compound; method; remark; Schottky barrier Φ_n [eV]
P-6m2 MoC(10-10) on Pm-3m BaSnO3(100), fit 3; ML-r2SCAN+rVV10 with HSE06 band edges; this method failed a lab check; -0.14